Estimates for ideal, clean interfaces

Pt(111)–Sn-ended Ti2SnC(0001) (211 MAX structure) interface | ML-estimated r²SCAN+rVV10 (remark: this method has passed no lab check, and failed one on pairs that react) | interfacial cleavage energy: 3.53 J/m^2
tetragonal Hf2Si(211) on a cubic RuAl(110) substrate | ML-estimated r²SCAN+rVV10 | work of separation (WoS): 4.38 J/m^2
P-421c Pd4Se(110) on P-3m1 Ho2O2Se(01-11) | ML-estimated r²SCAN+rVV10 (remark: this method failed a lab check: work of separation) | work of separation (WoS): 1.51 J/m^2
Fm-3m Al(100) on I23 Bi12SiO20(100) | ML-estimated r²SCAN+rVV10 (remark: this method failed a lab check: work of separation) | work of separation (WoS): 1.79 J/m^2
Nb(110) on BN(0001) (layered boron nitride structure) | ML-estimated r²SCAN+rVV10 (remark: this method failed its lab check) | interfacial cleavage energy: 0.45 J/m^2
orthorhombic BaCu2Se2(001) on a rhombohedral Y6WO12(10-11) substrate | ML-estimated r²SCAN+rVV10 | work of separation (WoS): 1.63 J/m^2
orthorhombic Te2SO7(010) on a cubic BaS(100) substrate | ML-estimated r²SCAN+rVV10 | work of separation (WoS): 0.18 J/m^2
Be(0001)–ZrC(001) (rock salt structure) interface | ML-estimated r²SCAN+rVV10 (remark: this method has passed no lab check, and failed one on pairs that react) | interfacial cleavage energy: 2.3 J/m^2